Predictions of a model fitted to DFT for real and hypothetical materials (not first-principles results):

| crystal | symmetry | functional | remark | result |
|---|---|---|---|---|
| tetragonal ZnGa₂SiP₄ | I4̄2m | ML-r2SCAN+rVV10, quasi-harmonic to first order | - | mean linear thermal expansion at 300 K by r2SCAN 5.0 10⁻⁶/K |
| tetragonal Ti₅SnSb₂(101) | I4/mcm | ML-r²SCAN | - | work function 3.93 eV |
| W(110)/Sr₂TiO₄(001) interface | - | ML-r2SCAN+rVV10 | this method failed a lab check | work of separation 1.38 J/m² |
| Pb2HfF8 | P-1 | ML-r2SCAN+rVV10 | - | electron effective mass 1.34 m_e |
| HeSi | Fd-3m | ML-r²SCAN | - | static dielectric constant 7.4 |
| AlGaAs (Al fraction 0.0625)–AlAsP (P fraction 0.1875) heterointerface on a (001) InP substrate | - | ML-HSE06 + spin-orbit coupling | this method failed a lab check | hole barrier from the first layer into the second 0.57 eV |
| hexagonal HoSnGe | P6₃/mmc | ML-r²SCAN | 4f levels left out | predicted band gap 0.00 eV |
| Ir-doped Pd at 500 K | - | ML-r²SCAN | - | free energy of segregation to grain boundaries -0.14 eV |